# Output of a DFT surrogate for real and hypothetical materials (not simulated directly)

1. cubic BiLaNi (space group F$\bar{4}$3m): ML-r2SCAN meta-GGA maximum TSM electromechanical coupling k² 1.7 %
2. rhombohedral Ba$_{2}$Nb$_{2}$O$_{3}$Sc$_{2}$Te$_{7}$ (space group R3c): ML-r2SCAN meta-GGA maximum TSM electromechanical coupling k² 1.9 %
3. orthorhombic Ag$_{2}$MgS$_{4}$Si (space group Pmn2$_{1}$): ML-r2SCAN meta-GGA maximum TSM electromechanical coupling k² 5.9 %
4. hexagonal MgO$_{3}$Y (space group P6$_{3}$cm): ML-r2SCAN+U and HSE06 maximum TSM electromechanical coupling k² 0.5 %
5. orthorhombic PdRb$_{2}$S$_{2}$Se$_{2}$Zn (space group Pmn2$_{1}$): ML-r2SCAN meta-GGA maximum TSM electromechanical coupling k² 1.1 %
6. tetragonal Ag$_{2}$MgS$_{4}$Sn (space group I$\bar{4}$): ML-r2SCAN meta-GGA maximum TSM electromechanical coupling k² 7.4 %
7. Sm3MnTlS7 (space group P63): ML-r2SCAN and HSE06 maximum TSM electromechanical coupling k² 4.9 %
8. tetragonal MgS$_{4}$SnTl$_{2}$ (space group I$\bar{4}$): ML-r2SCAN meta-GGA maximum TSM electromechanical coupling k² 9.1 %
9. tetragonal Al$_{5}$AuS$_{8}$ (space group P$\bar{4}$2m): ML-r2SCAN+rVV10 and r2SCAN maximum TSM electromechanical coupling k² 2.0 %
10. monoclinic GeRaS$_{2}$ (space group Pm): ML-r2SCAN meta-GGA maximum TSM electromechanical coupling k² 2.0 %
11. BaSrTeS (space group R3m): ML-r2SCAN+rVV10 and r2SCAN maximum TSM electromechanical coupling k² 0.1 %
12. trigonal C$_{6}$H$_{15}$ClN$_{3}$NaO$_{3}$ (space group P31c): ML-r2SCAN+rVV10 and r2SCAN maximum TSM electromechanical coupling k² 0.4 %
13. tetragonal CuInS$_{4}$Sn (space group I$\bar{4}$): ML-r2SCAN+rVV10 and r2SCAN maximum TSM electromechanical coupling k² 3.7 %
14. orthorhombic Ba$_{2}$InLaTe$_{5}$ (space group Amm2): ML-r2SCAN+rVV10 and r2SCAN maximum TSM electromechanical coupling k² 1.8 %
15. orthorhombic As$_{3}$Ga$_{5}$Se$_{3}$ (space group Pmm2): ML-r2SCAN meta-GGA maximum TSM electromechanical coupling k² 1.1 %
16. tetragonal In$_{2}$S$_{2}$Te (space group I4$_{1}$md): ML-r2SCAN+rVV10 and r2SCAN maximum TSM electromechanical coupling k² 2.6 %
17. tetragonal In$_{5}$LiSe$_{8}$ (space group P$\bar{4}$2m): ML-r2SCAN+rVV10 and r2SCAN maximum TSM electromechanical coupling k² 3.1 %
18. orthorhombic F$_{3}$IO (space group P2$_{1}$2$_{1}$2$_{1}$): ML-r2SCAN+rVV10 and r2SCAN maximum TSM electromechanical coupling k² 5.3 %
19. ZnGeS2 (space group Pm): ML-r2SCAN meta-GGA maximum TSM electromechanical coupling k² 2.1 %
20. tetragonal Al$_{5}$LiTe$_{8}$ (space group P$\bar{4}$2m): ML-r2SCAN+rVV10 and r2SCAN maximum TSM electromechanical coupling k² 0.4 %
21. triclinic InPS$_{3}$Se (space group P1): ML-r2SCAN+rVV10 and r2SCAN maximum TSM electromechanical coupling k² 2.4 %
22. RbCuBr3 (space group P6122): ML-r2SCAN+rVV10 and HSE06 maximum TSM electromechanical coupling k² 0.0 %
23. orthorhombic O$_{17}$Pb$_{15}$Ru (space group Pmm2): ML-r2SCAN+rVV10 and r2SCAN maximum TSM electromechanical coupling k² 1.9 %
24. tetragonal BCuN$_{6}$Te (space group P4$_{2}$nm): ML-r2SCAN+U and HSE06 maximum TSM electromechanical coupling k² 2.4 %
25. trigonal Be$_{35}$O$_{36}$Rh (space group P3m1): ML-r2SCAN+rVV10 and r2SCAN maximum TSM electromechanical coupling k² 0.0 %
26. SrBi2Cl8 (space group I422): ML-r2SCAN meta-GGA maximum TSM electromechanical coupling k² 0.1 %
27. TiMo(PO4)3 (space group Cc): ML-r2SCAN meta-GGA maximum TSM electromechanical coupling k² 0.6 %
28. Rb2O5 (space group P212121): ML-r2SCAN+rVV10 and r2SCAN maximum TSM electromechanical coupling k² 0.3 %
29. Ca2TaPO7 (space group Cm): ML-r2SCAN meta-GGA maximum TSM electromechanical coupling k² 6.4 %
30. Mg3Fe2H14 (space group P-4): ML-r2SCAN meta-GGA maximum TSM electromechanical coupling k² 0.9 %
31. Mg4Ta6N12S (space group I-43m): ML-r2SCAN meta-GGA maximum TSM electromechanical coupling k² 0.9 %
32. defect chalcopyrite Ga$_{2}$MgSe$_{4}$: ML-r2SCAN+rVV10 and r2SCAN maximum TSM electromechanical coupling k² 1.0 %